Values estimated by a neural network for real and hypothetical materials.

ML-r²SCAN+rVV10 run on bilayer PbAs2Se4 (remark: this method failed a lab check) finished: reversible work of separation per unit interface area = 0.323 J/m^2
ML-r²SCAN+rVV10 run on bilayer TaFeSe5 (remark: this method failed a lab check) finished: reversible work of separation per unit interface area = 0.352 J/m^2
ML-r²SCAN+rVV10 run on bilayer InOI (remark: this method failed a lab check) finished: reversible work of separation per unit interface area = 0.227 J/m^2
ML-r²SCAN+rVV10 run on bilayer SiAs (remark: this method failed a lab check) finished: reversible work of separation per unit interface area = 0.257 J/m^2
ML-r²SCAN+rVV10 run on bilayer CuI2 (remark: this method failed a lab check) finished: reversible work of separation per unit interface area = 0.241 J/m^2
ML-r²SCAN+rVV10 run on bilayer Ta2P (remark: this method failed a lab check) finished: reversible work of separation per unit interface area = 0.465 J/m^2
ML-r²SCAN+rVV10 run on bilayer CuInP2Se6 (remark: this method failed a lab check) finished: reversible work of separation per unit interface area = 0.277 J/m^2
ML-r²SCAN+rVV10 run on bilayer AlI3 (remark: this method failed a lab check) finished: reversible work of separation per unit interface area = 0.166 J/m^2
ML-r²SCAN+rVV10 run on bilayer Co(OH)2 (remark: this method failed a lab check) finished: reversible work of separation per unit interface area = 0.621 J/m^2
ML-r²SCAN+rVV10 run on bilayer Zn(OH)2 (remark: this method failed a lab check) finished: reversible work of separation per unit interface area = 0.530 J/m^2
ML-r²SCAN+rVV10 run on bilayer Hg(OH)2 (remark: this method failed a lab check) finished: reversible work of separation per unit interface area = 0.545 J/m^2
ML-r²SCAN+rVV10 run on bilayer GeRhTe4 (remark: this method failed a lab check) finished: reversible work of separation per unit interface area = 0.529 J/m^2
ML-r²SCAN+rVV10 run on bilayer VIrTe4 (remark: this method failed a lab check) finished: reversible work of separation per unit interface area = 0.413 J/m^2
ML-r²SCAN+rVV10 run on bilayer NbOsTe4 (remark: this method failed a lab check) finished: reversible work of separation per unit interface area = 0.374 J/m^2
ML-r²SCAN+rVV10 run on bilayer HfTeS (remark: this method failed a lab check) finished: reversible work of separation per unit interface area = 0.278 J/m^2
ML-r²SCAN+rVV10 run on bilayer CuBiP2Se6 (group 148) (remark: this method failed a lab check) finished: reversible work of separation per unit interface area = 0.271 J/m^2
ML-r²SCAN+rVV10 run on bilayer TaPt2Se2 (remark: this method failed a lab check) finished: reversible work of separation per unit interface area = 0.388 J/m^2
ML-r²SCAN+rVV10 run on bilayer Bi3Te4 (remark: this method failed a lab check) finished: reversible work of separation per unit interface area = 0.332 J/m^2
ML-r²SCAN+rVV10 run on bilayer Ta3IrSe8 (remark: this method failed a lab check) finished: reversible work of separation per unit interface area = 0.342 J/m^2
ML-r²SCAN+rVV10 run on bilayer RaCrSe2H (remark: this method failed a lab check) finished: reversible work of separation per unit interface area = 0.386 J/m^2
ML-r²SCAN+rVV10 run on bilayer CoOI (remark: this method failed a lab check) finished: reversible work of separation per unit interface area = 0.282 J/m^2
ML-r²SCAN+rVV10 run on bilayer AcCuP2Se6 (remark: this method failed a lab check) finished: reversible work of separation per unit interface area = 0.269 J/m^2
ML-r²SCAN+rVV10 run on bilayer Ge2SeS (remark: this method failed a lab check) finished: reversible work of separation per unit interface area = 0.442 J/m^2
ML-r²SCAN+rVV10 run on bilayer LaSiTe (remark: this method failed a lab check) finished: reversible work of separation per unit interface area = 0.325 J/m^2
ML-r²SCAN+rVV10 run on bilayer IrPS3 (remark: this method failed a lab check) finished: reversible work of separation per unit interface area = 0.314 J/m^2
ML-r²SCAN+rVV10 run on bilayer NbOBr2 (remark: this method failed a lab check) finished: reversible work of separation per unit interface area = 0.226 J/m^2
ML-r²SCAN+rVV10 run on bilayer NiHI (remark: this method failed a lab check) finished: reversible work of separation per unit interface area = 0.262 J/m^2
ML-r²SCAN+rVV10 run on bilayer InSb2S4Cl (remark: this method failed a lab check) finished: reversible work of separation per unit interface area = 0.412 J/m^2
ML-r²SCAN+rVV10 run on bilayer WFeCl5 (remark: this method failed a lab check) finished: reversible work of separation per unit interface area = 0.214 J/m^2
ML-r²SCAN+rVV10 run on bilayer CdAlCl4 (remark: this method failed a lab check) finished: reversible work of separation per unit interface area = 0.165 J/m^2
ML-r²SCAN+rVV10 run on bilayer BiAsO3 (remark: this method failed a lab check) finished: reversible work of separation per unit interface area = 0.372 J/m^2
ML-r²SCAN+rVV10 run on bilayer V2Te (remark: this method failed a lab check) finished: reversible work of separation per unit interface area = 0.424 J/m^2